Estimates for ideal, clean interfaces

P4₂/mnm TiO₂ (100)/R3̄m KLaTe₂ (101̄1) stack / estimated r2SCAN+rVV10 / interface separation energy: 0.62 J m-2
Pm-3m ScRh3(100) on P6/mmm LaZn5(0001) / estimated r2SCAN+rVV10 / interface separation energy: 4.15 J m-2
P6₃/mmc MoTe₂ (0001)/R3̄m KYS₂ (0001) stack / estimated r2SCAN+rVV10 / interface separation energy: 0.2 J m-2
Fm-3m Li3Sb(111) on Fm-3m K2Pt(111) / estimated r2SCAN+rVV10 / interface separation energy: 0.57 J m-2
P4₂/mnm RuO₂ (110)/P3̄m1 Ge₂As₂Te₅ (0001) stack / estimated r2SCAN+rVV10 (remark: this method failed a lab check: work of separation) / interface separation energy: 0.56 J m-2
P6₃/mmc Cr₂AlC (0001)/I4/m Nb₂₁S₈ (110) stack / estimated r2SCAN+rVV10 / interface separation energy: 4.51 J m-2
Ga (010) deposited on SrO-ended SrTiO₃ (001) / estimated r2SCAN+rVV10 (remark: this method failed a lab check: a work of adhesion's change between two substrates) / work of interfacial separation per unit area: 0.67 J m-2
R3m NiS (112̄0)/P6₂22 TaGe₂ (101̄0) stack / estimated r2SCAN+rVV10 / interface separation energy: 2.24 J m-2